Within an ML model of a dielectric-dependent hybrid + SOC, the BaHf$_{0.75}$Ge$_{0.25}$O$_3$/Ba$_{0.5}$Sr$_{0.5}$Hf$_{0.25}$Ti$_{0.75}$O$_3$ interface on a (001) Ba$_{0.5}$Sr$_{0.5}$HfO$_3$ substrate (remark: this method failed a lab check) is found to have a conduction band offset of Ba$_{0.5}$Sr$_{0.5}$Hf$_{0.25}$Ti$_{0.75}$O$_3$ with respect to BaHf$_{0.75}$Ge$_{0.25}$O$_3$ of -2.05 eV.
the K$_{0.5}$Ag$_{0.5}$NbO$_3$/LaAl$_{0.75}$In$_{0.25}$O$_3$ interface on a (001) SrSn$_{0.5}$Ti$_{0.5}$O$_3$ substrate was studied in an ML model of a dielectric-dependent hybrid + SOC (remark: this method failed a lab check), where its conduction band offset of LaAl$_{0.75}$In$_{0.25}$O$_3$ with respect to K$_{0.5}$Ag$_{0.5}$NbO$_3$ equals 3.13 eV.
Within an ML model of a dielectric-dependent hybrid + SOC, the β-Al$_{1.25}$In$_{0.25}$Ga$_{0.5}$O$_3$/β-Al$_{1.5}$In$_{0.25}$Ga$_{0.25}$O$_3$ interface on a (001) β-Ga$_2$O$_3$ substrate (remark: this method failed a lab check) is found to have a conduction band offset of β-Al$_{1.5}$In$_{0.25}$Ga$_{0.25}$O$_3$ with respect to β-Al$_{1.25}$In$_{0.25}$Ga$_{0.5}$O$_3$ of 0.21 eV.
Within an ML model of a dielectric-dependent hybrid + SOC, the KTaO$_3$/LaGa$_{0.25}$Sc$_{0.75}$O$_3$ interface on a (001) Ba$_{0.5}$Ca$_{0.5}$HfO$_3$ substrate (remark: this method failed a lab check) is found to have a conduction band offset of LaGa$_{0.25}$Sc$_{0.75}$O$_3$ with respect to KTaO$_3$ of 2.63 eV.
Within an ML model of a dielectric-dependent hybrid + SOC, SrSnO3/K0.5Na0.5NbO3 on YInO3(001) (remark: this method failed a lab check) is found to have a conduction band offset of K$_{0.5}$Na$_{0.5}$NbO$_3$ with respect to SrSnO$_3$ of -0.72 eV.
the Ba$_{0.5}$Sr$_{0.5}$HfO$_3$/SrSnO$_3$ interface on a (001) KNbO$_3$ substrate was studied in an ML model of a dielectric-dependent hybrid + SOC (remark: this method failed a lab check), where its conduction band offset of SrSnO$_3$ with respect to Ba$_{0.5}$Sr$_{0.5}$HfO$_3$ equals -1.74 eV.
Within an ML model of a dielectric-dependent hybrid + SOC, the LaScO$_3$/SrHfO$_3$ interface on a (001) PrScO$_3$ substrate (remark: this method failed a lab check) is found to have a conduction band offset of SrHfO$_3$ with respect to LaScO$_3$ of -0.36 eV.
the β-AlIn$_{0.25}$Ga$_{0.75}$O$_3$/β-In$_{0.25}$Ga$_{1.75}$O$_3$ interface on a (001) β-Al$_{0.25}$In$_{0.25}$Ga$_{1.5}$O$_3$ substrate was studied in an ML model of a dielectric-dependent hybrid + SOC (remark: this method failed a lab check), where its conduction band offset of β-In$_{0.25}$Ga$_{1.75}$O$_3$ with respect to β-AlIn$_{0.25}$Ga$_{0.75}$O$_3$ equals -0.67 eV.
the SrSnO$_3$/YIn$_{0.75}$Lu$_{0.25}$O$_3$ interface on a (001) LaScO$_3$ substrate was studied in an ML model of a dielectric-dependent hybrid + SOC (remark: this method failed a lab check), where its conduction band offset of YIn$_{0.75}$Lu$_{0.25}$O$_3$ with respect to SrSnO$_3$ equals 1.80 eV.
Within an ML model of a dielectric-dependent hybrid + SOC, the CaHfO$_3$/BaSnO$_3$ interface on a (001) PbZrO$_3$ substrate (remark: this method failed a lab check) is found to have a conduction band offset of BaSnO$_3$ with respect to CaHfO$_3$ of -3.63 eV.
the β-Al$_{0.75}$Ga$_{1.25}$O$_3$/β-Al$_{0.5}$In$_{0.25}$Ga$_{1.25}$O$_3$ interface on a (010) β-Al$_{0.5}$Ga$_{1.5}$O$_3$ substrate was studied in an ML model of a dielectric-dependent hybrid + SOC (remark: this method failed a lab check), where its conduction band offset of β-Al$_{0.5}$In$_{0.25}$Ga$_{1.25}$O$_3$ with respect to β-Al$_{0.75}$Ga$_{1.25}$O$_3$ equals -0.60 eV.
the BiGaO$_3$/NaSbO$_3$ interface on a (001) KTaO$_3$ substrate was studied in an ML model of a dielectric-dependent hybrid + SOC (remark: this method failed a lab check), where its conduction band offset of NaSbO$_3$ with respect to BiGaO$_3$ equals -1.69 eV.
Within an ML model of a dielectric-dependent hybrid + SOC, Ba0.5Ca0.5SnO3/SrSnO3 on PrScO3(001) (remark: this method failed a lab check) is found to have a conduction band offset of SrSnO$_3$ with respect to Ba$_{0.5}$Ca$_{0.5}$SnO$_3$ of 0.30 eV.
Within an ML model of a dielectric-dependent hybrid + SOC, AgNbO3/Sr0.5Ca0.5ZrO3 on KTaO3(001) (remark: this method failed a lab check) is found to have a conduction band offset of Sr$_{0.5}$Ca$_{0.5}$ZrO$_3$ with respect to AgNbO$_3$ of 2.53 eV.
the PbHf$_{0.25}$Sn$_{0.75}$O$_3$/K$_{0.5}$Ag$_{0.5}$NbO$_3$ interface on a (001) SrTiO$_3$ substrate was studied in an ML model of a dielectric-dependent hybrid + SOC (remark: this method failed a lab check), where its conduction band offset of K$_{0.5}$Ag$_{0.5}$NbO$_3$ with respect to PbHf$_{0.25}$Sn$_{0.75}$O$_3$ equals -0.97 eV.
Within an ML model of a dielectric-dependent hybrid + SOC, the KTa$_{0.25}$Sb$_{0.75}$O$_3$/AgNbO$_3$ interface on a (001) SrTiO$_3$ substrate (remark: this method failed a lab check) is found to have a conduction band offset of AgNbO$_3$ with respect to KTa$_{0.25}$Sb$_{0.75}$O$_3$ of 0.03 eV.